Within ML-r²SCAN, a (42-1)-oriented Cu2V4O9 surface (C2/c, no. 15) is found to have a surface energy of 0.82 J m-2.
Within ML-HSE06, a-Si0.84Sc0.11Y0.05O0.98N0.627 (remark: a learned potential made the glass) is found to have a predicted energy gap including band tails of 4.28 eV.
Within ML-r²SCAN, melt-quenched amorphous Hf30.6P2.3O67.1 (remark: a learned potential made the glass) is found to have an ε(0) of 17.6.
Within ML-HSE06, Rb2KTaTe4 (P42/nnm) is found to have a predicted energy band gap of 1.87 eV.
KFe2Se3 (Cmcm, no. 63) (at a temperature of 300 K) was studied in ML-r²SCAN, where its κ_lat without phonon-isotope scattering equals 0.69 W/(m·K).
melt-quenched amorphous SiS (atomic ratio Si:S = 22:78) was studied in ML-r2SCAN+rVV10 (remark: a learned potential made the glass), where its elastic modulus equals 10.6 GPa.
a (011)-oriented Ta5Ru6Sn surface (P2/m, no. 10) was studied in ML-PBEsol, where its vacuum work function equals 4.35 eV.
Be2CeO4 (I4/mmm) was studied in ML-r²SCAN, where its formation enthalpy equals -3.10 eV per atom.
Ti2VIr5 (P2/m, no. 10) was studied in ML-r²SCAN, where its predicted energy band gap equals 0.00 eV.
Within an ML model of a learned potential, melt-quenched amorphous GeSbTeS (atomic ratio Ge:Sb:Te:S = 9:5:9:77) is found to have a mass density (ρ) of 2.82 g/cm3.
Within ML-DD-RSH-CAM with spin-orbit coupling, SrCa2Pb3Te6 (P-3m1, no. 164) is found to have a predicted energy band gap of 1.58 eV.
AuPb3 on ZnO(0001) was studied in ML-r2SCAN with HSE06 band edges (remark: this method failed a lab check), where its n-SBH equals -0.41 eV.
Cr2CoSi2NiIr2 (Imm2, no. 44) was studied in ML-r²SCAN, where its Drude plasma frequency equals 1.91 eV.
Cobalt on the magnesium site (Co_Mg) in MgTe (P6_3/mmc, no. 194) (growth conditions giving the lowest defect formation energy) was studied in ML-r2SCAN+rVV10 with HSE06 band edges (remark: further charges may be stable), where its ΔHf (EF = E_VBM + Eg/2) equals 0.85 eV.
Within ML-r²SCAN, Ti2Nb3Pd (P-1, no. 2) is found to have a Drude plasma frequency of 3.28 eV.
C22F16As2O (P1) was studied in ML-r2SCAN+rVV10, where its hole effective mass mp* equals 8.8 m₀.
Pt and Ag on each other's sites in Pt3Ag5 (R-3m) (charge: 0) was studied in ML-r²SCAN, where its E_f (close antisite pair) equals 0.23 eV.
melt-quenched amorphous In20.4Ga16.8La2.8O60 was studied in ML-r2SCAN+rVV10 (remark: a learned potential made the glass), where its mass density (ρ) equals 6.21 g/cm3.
Within ML-r2SCAN+D3, amorphous As22Ge19Ga13S46 (remark: a learned potential made the glass) is found to have a formation energy per atom of -0.27 eV per atom.
Hf22SiNi16As21 (P-1, no. 2) was studied in ML-LDA, where its formation enthalpy equals -0.94 eV per atom.
a (100)-oriented LuAlO3 surface (P2_13, no. 198) was studied in ML-r²SCAN, where its ionization potential (IP) equals 5.51 eV.
a (110)-oriented Heusler Ni2NbAl surface was studied in ML-r²SCAN, where its vacuum work function equals 4.36 eV.
Within ML-r²SCAN, AsVSi (P4/nmm, no. 129) is found to have a modulus of rigidity of 123 GPa.
Within ML-r²SCAN, a (10-10)-oriented Zr5Sb3S surface (P6_3/mcm, no. 193) is found to have a vacuum work function of 4.15 eV.
Within ML-r2SCAN, from the Fermi surface, Ca12Zn2Ga4Ag3 (P-4m2, no. 115) is found to have an average Drude plasma frequency of 2.34 eV.
Within ML-r2SCAN+rVV10, a (310)-oriented ordered In0.75Al0.25Sb surface (P-43m, no. 215) is found to have a surface energy of 0.71 J m-2.
the junction between β-AlGaO3 and β-Ga1.5In0.5O3 on a (001) β-Ga2O3 substrate was studied in an ML model of a dielectric-dependent hybrid with spin–orbit coupling (remark: this method failed a lab check), where its valence band lineup (β-AlGaO3 measured from β-In0.5Ga1.5O3) equals -0.24 eV.
Within ML-r²SCAN, CoIrGa2 (Fm-3m, no. 225) is found to have a predicted energy band gap of 0.00 eV.
R-3m Ba2NF(0001) on R-3c TeO3(10-11) was studied in ML-r2SCAN+rVV10 with HSE06 band edges, where its valence band lineup (Ba2NF measured from TeO3) equals 2.98 eV.
Within ML-DD-r2SCANH, LiZnIn3Si33C36 (Cm, no. 8) is found to have a predicted energy band gap of 3.03 eV.
Within ML-HSE06, nitrogen on the tellurium site (N_Te) in LaYCu2O2Te2 (P4mm, no. 99) (remark: further charges may be stable) is found to have a (0/-) defect level above the top of the valence band of 0.18 eV.
Within ML-r2SCAN+D3, melt-quenched amorphous GeSiSe (atomic ratio Ge:Si:Se = 10:17:73) (remark: a learned potential made the glass) is found to have a predicted E_gap (excl. tail states) of 1.94 eV.